Surrogate-model predictions

Q: What does ML-predicted r²SCAN+rVV10 give for a cubic Dy2O3(110)/cubic GaP(110) stack?
A: The work of separation W_sep is 1.4 J/m2.

Task: estimate the ML-predicted r²SCAN+rVV10 result for Pt(111) on top of RhSi(110) (FeSi structure) (remark: this method has passed no lab check, and failed one on pairs that react).
Answer: work of separation W_sep 3.86 J/m2

Q: What does ML-predicted r²SCAN+rVV10 give for P63/mmc Cr2AlC(10-10) on P63/mmc PtSn(10-11)?
A: The work of separation W_sep is 2.16 J/m2.

Q: What does ML-predicted r²SCAN+rVV10 give for a cubic BaNbO3(110)/rhombohedral NaInSe2(10-14) stack (remark: this method failed a lab check: work of separation)?
A: The work of separation W_sep is 0.72 J/m2.

Task: estimate the ML-predicted r²SCAN+rVV10 result for an orthorhombic CoAsS(010)/tetragonal LaCuOS(001) stack.
Answer: work of separation W_sep 1.21 J/m2

Q: What does ML-predicted r²SCAN+rVV10 give for a cubic LaPb3(110)/cubic SiGe(110) stack (remark: this method failed a lab check: work of separation)?
A: The work of separation W_sep is 1.65 J/m2.

Task: estimate the ML-predicted r²SCAN+rVV10 result for a cubic TmAu(111)/rhombohedral Al2O3(0001) stack (remark: this method failed a lab check: work of separation).
Answer: work of separation W_sep 2.95 J/m2

Q: What does ML-predicted r²SCAN+rVV10 give for a CsCl-type PrHg(100)/hexagonal ZnO(11-20) stack (remark: this method failed a lab check: work of separation)?
A: The work of separation W_sep is 2.86 J/m2.

Q: What does ML-predicted r²SCAN+rVV10 give for a trigonal PtSe2(0001)/hexagonal Be(0001) stack?
A: The work of separation W_sep is 0.49 J/m2.

Q: What does ML-predicted r²SCAN+rVV10 give for a hexagonal Co(0001)/bcc Ta(100) stack?
A: The work of separation W_sep is 4.26 J/m2.

Q: What does ML-predicted r²SCAN+rVV10 give for a scheelite CaWO4(001)/rhombohedral MgTiO3(01-12) stack?
A: The work of separation W_sep is 1.65 J/m2.

Task: estimate the ML-predicted r²SCAN+rVV10 result for CuAu(101) on LaPO4(010) (monazite structure) (remark: this method failed a lab check: a work of adhesion's change between two substrates).
Answer: work of separation W_sep 0.53 J/m2

Q: What does ML-predicted r²SCAN+rVV10 give for an orthorhombic Cu3Ge(001)/fcc Al(100) stack?
A: The work of separation W_sep is 2.26 J/m2.

Q: What does ML-predicted r²SCAN+rVV10 give for a cubic ScS(100)/orthorhombic SiSe2(110) stack (remark: this method failed a lab check: work of separation)?
A: The work of separation W_sep is 0.31 J/m2.

Q: What does ML-predicted r²SCAN+rVV10 give for a trigonal Ta2C(01-11)/tetragonal ZnGa2Se4(100) stack (remark: this method failed a lab check: work of separation)?
A: The work of separation W_sep is 1.42 J/m2.

Task: estimate the ML-predicted r²SCAN+rVV10 result for a cubic ScSb(100)/tetragonal CdSnAs2(100) stack (remark: this method failed a lab check: work of separation).
Answer: work of separation W_sep 0.72 J/m2